Rough figures, taken from calculations and perturbed at random

approximate HSE06 run on c-BAs, hydrogen–hydrogen complex (Hᵢ–Hᵢ) finished: binding energy (positive if they attract) (Fermi level at mid-gap) = 2.8 eV
approximate HSE06 run on zinc-blende InP (F-43m), O on P's site next to Sn on In's site finished: binding energy (positive if they attract) (O_P(+1) + Sn_In(+1) → O_P–Sn_In(+2)) = -0.52 eV
approximate HSE06 run on alpha-Al₂O₃, oxygen–hydrogen complex (Oᵢ–Hᵢ) finished: binding energy (positive if they attract) (H_i(+1) + O_i(+1) → H_i–O_i(+2)) = -0.45 eV
approximate HSE06 run on GaAs, vacancy–magnesium complex (V_{As}–Mg_{Ga}) (remark: v_As can rearrange into a lower defect) finished: binding energy (positive if they attract) (between neutral defects) = 2.14 eV
approximate HSE06 run on rutile SnO₂, indium–gallium complex (In_{Sn}–Ga_{Sn}) finished: binding energy (positive if they attract) (Ga_Sn(0) + In_Sn(-1) → Ga_Sn–In_Sn(-1)) = 0.2 eV
approximate HSE06 run on ZrHfO₄ (No. 7), hydrogen–lanthanum complex (Hᵢ–La_{Hf}), atomically ordered alloy (remark: the host may rearrange around La_Hf–H_i(+2); the host may rearrange around La_Hf(+2)) finished: binding energy (positive if they attract) (Fermi level at the host's own trapped hole's level) = 0.03 eV
approximate HSE06 run on 2H-MoS2 (P63/mmc), C on S's site next to Se on S's site finished: binding energy (positive if they attract) (between neutral defects) = -0.27 eV
approximate HSE06 run on ZnO, magnesium–chlorine complex (Mg_{Zn}–Cl_{O}) finished: binding energy (positive if they attract) (Fermi level at the conduction band's bottom) = -0.29 eV
approximate HSE06 run on ZnGaInO₄ (No. 10), nitrogen–fluorine complex (N_{O}–F_{O}), atomically ordered alloy (remark: F_O–N_O(+4) may not be converged; N_O(+5) may not be converged) finished: binding energy (positive if they attract) (Fermi level at the valence band's top) = -3.12 eV
approximate HSE06 run on baddeleyite-type HfO₂, scandium–scandium complex (Sc_{Hf}–Sc_{Hf}) finished: binding energy (positive if they attract) (Sc_Hf(0) + Sc_Hf(0) → Sc_Hf–Sc_Hf(0)) = 0.67 eV
approximate HSE06 run on GaN, scandium–aluminum complex (Sc_{Ga}–Al_{Ga}) finished: binding energy (positive if they attract) (between neutral defects) = -0.16 eV
approximate HSE06 run on 4H-SiC (P63mc), vanadium (V, which isn't a vacancy) on Si's site next to interstitial H finished: binding energy (positive if they attract) (Fermi level at the valence band's top) = 0.62 eV
approximate HSE06 run on c-BN, vacancy–carbon complex (V_{N}–C_{N}) (remark: C_N–v_N can rearrange into a lower defect; v_N can rearrange into a lower defect) finished: binding energy (positive if they attract) (between neutral defects) = 4.68 eV
approximate HSE06 run on Ge, oxygen–fluorine complex (Oᵢ–Fᵢ) finished: binding energy (positive if they attract) (between neutral defects) = 0.54 eV
approximate HSE06 run on rhombohedral LaAlO3 (R-3c), Ca on La's site next to Hf on Al's site finished: binding energy (positive if they attract) (between neutral defects) = 5.27 eV
approximate HSE06 run on β-Si3N4 (P63/m), Hf on Si's site next to Hf on Si's site finished: binding energy (positive if they attract) (Hf_Si(-1) + Hf_Si(-1) → Hf_Si–Hf_Si(-2)) = 0.5 eV